Si3Sn(SeO3)4 (space group I4_1/a, #88)
functional: ML-r²SCAN+U and HSE06
combined IR intensity of all vibrational modes: 15386 km/mol

copper zinc tin sulfide (Cu2ZnSn3S8) (space group C2/m, #12)
functional: ML-r2SCAN meta-GGA
combined IR intensity of all vibrational modes: 4560 km/mol

Mg3H12RhAu (space group R3m, #160)
functional: ML-r2SCAN meta-GGA
combined IR intensity of all vibrational modes: 15554 km/mol

Mg4Mn3Al8PtO24 (space group P4_2mc, #105)
functional: ML-r²SCAN+U and HSE06
combined IR intensity of all vibrational modes: 28860 km/mol

Pd2OCl2 (space group I4_1/amd, #141)
functional: ML-r2SCAN meta-GGA
combined IR intensity of all vibrational modes: 557 km/mol

rubidium cobalt oxide (RbCoO2) (space group Cmce, #64)
functional: ML-r²SCAN+U and HSE06
combined IR intensity of all vibrational modes: 2374 km/mol

RbSc(SeO3)2 (space group P1)
functional: ML-r2SCAN meta-GGA
combined IR intensity of all vibrational modes: 6565 km/mol

indium tin selenide (In2SnSe5) (space group P1, #1)
functional: ML-r²SCAN+rVV10 and r²SCAN
combined IR intensity of all vibrational modes: 1249 km/mol

Ba2Cu3AsS6 (space group C2/c, #15)
functional: ML-r2SCAN meta-GGA
combined IR intensity of all vibrational modes: 2824 km/mol

Mg2Tl2In2SnS8 (space group Pc, #7)
functional: ML-r²SCAN+rVV10 and r²SCAN
combined IR intensity of all vibrational modes: 4744 km/mol

cesium rubidium silver sulfide (Cs3RbAg4S4) (space group C2/c, #15)
functional: ML-r²SCAN+rVV10 and r²SCAN
combined IR intensity of all vibrational modes: 1456 km/mol

CaCoSi2O6 (space group C2/c, #15)
functional: ML-r²SCAN+U and HSE06
combined IR intensity of all vibrational modes: 7163 km/mol